Surrogate-model predictions

{"compound": "δ-NbN (100)/LuRh₂ (111) junction", "method": "ML-predicted r²SCAN+rVV10", "work of separation [J/m^2]": 3.03}
{"compound": "TmAu (100)/K₃OI (100) junction", "method": "ML-predicted r²SCAN+rVV10", "remark": "this method failed a lab check: work of separation", "work of separation [J/m^2]": 1.3}
{"compound": "Bi₂Te₂Se (0001)/CaCd₂P₂ (0001) junction", "method": "ML-predicted r²SCAN+rVV10", "work of separation [J/m^2]": 0.53}
{"compound": "MoSi₂ (001)/LaScO₃ (100) junction", "method": "ML-predicted r²SCAN+rVV10", "remark": "this method failed a lab check: work of separation", "work of separation [J/m^2]": 1.9}
{"compound": "I4/mcm W5Si3(110) on F-43m AlSb(110)", "method": "ML-predicted r²SCAN+rVV10", "remark": "this method failed a lab check: work of separation", "work of separation [J/m^2]": 2.29}
{"compound": "Fm-3m LaSb(100) on I41/amd ScVO4(110)", "method": "ML-predicted r²SCAN+rVV10", "remark": "this method failed a lab check: work of separation", "work of separation [J/m^2]": 0.75}
{"compound": "Ti₆Ge₅ (010)/ZrSi₂ (010) junction", "method": "ML-predicted r²SCAN+rVV10", "work of separation [J/m^2]": 3.1}
{"compound": "NiB (010)/MgBe₂N₂ (0001) junction", "method": "ML-predicted r²SCAN+rVV10", "remark": "this method failed a lab check: work of separation", "work of separation [J/m^2]": 0.89}
{"compound": "Tc (0001)/Nb₅Si₃ (110) junction", "method": "ML-predicted r²SCAN+rVV10", "work of separation [J/m^2]": 4.52}
{"compound": "SrAg₅ (0001)/ScAl₃N₄ (010) [wurtzite (11-20)] junction", "method": "ML-predicted r²SCAN+rVV10", "remark": "this method failed a lab check: work of separation", "work of separation [J/m^2]": 1.25}
{"compound": "SrSn (111)/RhSi (110) junction", "method": "ML-predicted r²SCAN+rVV10", "work of separation [J/m^2]": 1.64}
{"compound": "Cu₆Sn₅ (100)/ZrTe (10-11) junction", "method": "ML-predicted r²SCAN+rVV10", "work of separation [J/m^2]": 2.05}
{"compound": "Fm-3m PbSe(100) on R-3m CuAlO2(11-20)", "method": "ML-predicted r²SCAN+rVV10", "work of separation [J/m^2]": 0.65}
{"compound": "Fm-3m InTe(111) on P6322 BaAl2O4(0001)", "method": "ML-predicted r²SCAN+rVV10", "remark": "this method failed a lab check: work of separation", "work of separation [J/m^2]": 0.71}
{"compound": "fcc Co (111)/InP (100) junction", "method": "ML-predicted r²SCAN+rVV10", "remark": "this method failed a lab check: work of separation", "work of separation [J/m^2]": 2.47}
{"compound": "Nb₃Ge (100)/CoGe (001) junction", "method": "ML-predicted r²SCAN+rVV10", "work of separation [J/m^2]": 4.53}
{"compound": "Im-3m Cr(100) on Fdd2 Ba3P4(110)", "method": "ML-predicted r²SCAN+rVV10", "remark": "this method failed a lab check: work of separation", "work of separation [J/m^2]": 1.95}
{"compound": "Pd₃B (010)/TaSb₂ (10-1) junction", "method": "ML-predicted r²SCAN+rVV10", "work of separation [J/m^2]": 2.31}
{"compound": "Ti (0001) on top of Nb₂C (01−12)", "method": "ML-predicted r²SCAN+rVV10", "remark": "this method has passed no lab check, and failed one on pairs that react", "work of separation [J/m^2]": 4.07}
{"compound": "P6/mmm ThIr5(10-10) on Im-3m W(111)", "method": "ML-predicted r²SCAN+rVV10", "work of separation [J/m^2]": 5.39}
{"compound": "BaMoO₃ (100)/Rh (111) junction", "method": "ML-predicted r²SCAN+rVV10", "work of separation [J/m^2]": 2.62}
{"compound": "R-3m Ti5Al2C3(0001) on Cmcm YSi(001)", "method": "ML-predicted r²SCAN+rVV10", "work of separation [J/m^2]": 2.71}
{"compound": "Fm-3m LaSe(100) on R-3m B6P(10-11)", "method": "ML-predicted r²SCAN+rVV10", "remark": "this method failed a lab check: work of separation", "work of separation [J/m^2]": 2.17}
{"compound": "Pd (111)/CoGe (110) junction", "method": "ML-predicted r²SCAN+rVV10", "work of separation [J/m^2]": 3.61}